Estimates from a network trained on simulations for real and hypothetical materials (not first-principles results)

Compound, Space group, System, Functional, Remark, Result
CaHfC2, "R-3m, No. 166", -, ML-PBEsol, -, bulk modulus 130 GPa
"Zn0.3125Cd0.6875Se0.875Te0.125/InP0.9375As0.0625 interface, (001) orientation, at the in-plane lattice constant of GaSb", -, -, ML-HSE06 with spin–orbit coupling, this method failed a lab check, hole barrier from the first layer into the second -0.32 eV
ordered ZrGe0.25Si0.75, "P21/m, No. 11", "silicon vacancy migration, path: the easiest", ML-r2SCAN on a learned potential's paths, -, migration barrier 1.10 eV
In5S6, P-31c, (11-20) surface, ML-r²SCAN, -, work function 4.60 eV
Al14Mg5Ba14Si10, "P1, No. 1", -, ML-r²SCAN, -, shear modulus 28.2 GPa
AlAuPdSc, "F-43m, No. 216", -, ML-r²SCAN, -, plasma frequency 6.02 eV
Sn4AlRb4B3Se16, "P4/nbm, No. 125", temperature: 300, ML-r2SCAN+rVV10, -, mean lattice thermal conductivity with one isotope of each element at 300 K by the Boltzmann equation in r2SCAN 0.44 W/(m K)
Ni, -, V at infinite dilution, ML-r²SCAN, -, heat of solution from its element -0.87 eV
P4/nmm NdOCl(001) on Pnma SnSe(100), -, -, ML-r2SCAN+rVV10, this method failed a lab check, work of separation 0.28 J/m²
Rh48NiW23, "P2, No. 3", -, ML-r²SCAN, -, estimated band gap 0.00 eV
BeCu2SiSe4, "Pmn21, No. 31", -, ML-r²SCAN, -, bulk modulus 75 GPa
Pt3Pu5, "P63/mcm, No. 193", (10-10) surface plane, ML-r²SCAN, -, work function 2.98 eV
I-42d CuGaS2(110) on F-43m BAs(110), -, -, ML-r2SCAN+rVV10 with HSE06 band edges, -, valence offset (film less substrate) -0.88 eV
Al3Bi5Pd3O15, P21/m, -, ML-r²SCAN, -, shear modulus 47.6 GPa
interface between PtSi and 4H-SiC (0001), -, -, ML-r²SCAN, -, interface energy 1.35 J/m²
AgBTe, "Pnma, No. 62", "(100) surface plane, from the bulk band edges", ML-HSE06, -, ionization potential 4.70 eV
ZnSm4O7, Cmcm, "(100) surface, from the bulk band edges", ML-r²SCAN, 4f levels left out, ionization potential 5.08 eV
Au5PdIr2Zn3MnSc8, "C2/m, No. 12", -, ML-r²SCAN, -, plasma frequency 2.86 eV
GaPtCu2, "P4/mmm, No. 123", -, ML-r²SCAN, -, formation energy -0.31 eV per atom
hexagonal Re (10-10)/D03 LaMg3 (111) junction, -, -, ML-r2SCAN+rVV10, this method failed a lab check, work of separation 3.24 J/m²
BaAg3As2, C2/m, "neutral As vacancy, As-rich", ML-r²SCAN, -, formation energy 1.09 eV
Pt2Si (112) covered by Li (110), -, -, ML-r2SCAN+rVV10, this method failed a lab check, work of separation 2.78 J/m²
SnTi2Se2, "R3m, No. 160", -, ML-r2SCAN+rVV10, -, estimated band gap 0.00 eV
beta-RbMnCl3·2H2O, -, -, ML-HSE06, -, electronic permittivity 2.55